A fitted model's guesses for materials that may not exist

[ML-r2SCAN+rVV10] orthorhombic W2C (111) on top of hexagonal BeO (10-10): shortest interatomic distance across the interface = 1.9 angstrom
[ML-r2SCAN meta-GGA] Sc4TaN5 (No. 71): elastic tensor component C11 = 483 GPa
[ML-r2SCAN meta-GGA] HfCuSb2 (No. 187): relative change in magnetic moment per unit volumetric strain, (dM/M)/(dV/V) = 2.9
[ML-DD-r2SCANH with spin-orbit coupling] Mg2ZnGe2O7 (No. 113): DD-r2SCANH minimum direct gap minus fundamental gap = 0.01 eV
[ML-r2SCAN meta-GGA] Zr2CrNiPd2Al2 (P-4m2): E_coh = 4.9 eV atom⁻¹
[ML-r2SCAN+rVV10, against HSE06's band edges] Ba2PtTiO6 (No. 225), Li_Ba defect: depth of the defect's deepest level from the nearer band edge = 0.32 eV
[ML-r2SCAN+U and HSE06] KNiP3O9 (No. 188): piezoelectric voltage constant g33 maximized over crystal orientation = 14 mV m/N
[ML-r2SCAN meta-GGA] RbHg2O2I (P6222): vibrational free energy F_vib at T = 1000 K = -478 meV per atom